Learned estimates of DFT results.

Within ML-DFT-r2SCAN, trigonal Sr2Pd4CaSn in P-3m1 is found to have an imaginary part of the interband dielectric function at 1.25 eV of 7. Within ML-DFT-r2SCAN, tetragonal Ca2ScZrAs4 in I4/mmm is found to have an imaginary part of the interband dielectric function at 1.25 eV of 13.